Surrogate-model predictions

- 2H-WS2 (P63/mmc), Ca on W's site next to Mo on W's site: surrogate HSE06 hybrid DFT binding energy of the complex (positive if bound) for Fermi level in the middle of the gap -0.13 eV
- monoclinic ZrO2 (P21/c), Y on Zr's site next to interstitial Co: estimated HSE06 hybrid DFT binding energy of the complex (positive if bound) for neutral pair from neutral constituents 3.89 eV
- fluorite calcium fluoride, complex of B substituting for Ca and Cd substituting for Ca (B$_{\mathrm{Ca}}$–Cd$_{\mathrm{Ca}}$): ML-HSE06 hybrid DFT binding energy of the complex (positive if bound) for B$_{\mathrm{Ca}}^{+}$ + Cd$_{\mathrm{Ca}}^{0}$ → (B$_{\mathrm{Ca}}$-Cd$_{\mathrm{Ca}}$)$^{+}$ 0.46 eV
- 4H-silicon carbide, complex of P substituting for C and a vanadium interstitial: surrogate HSE06 hybrid DFT binding energy of the complex (positive if bound) for P$_{\mathrm{C}}^{+}$ + vanadium$_{\mathrm{i}}^{+}$ → (P$_{\mathrm{C}}$-vanadium$_{\mathrm{i}}$)$^{2+}$ -0.17 eV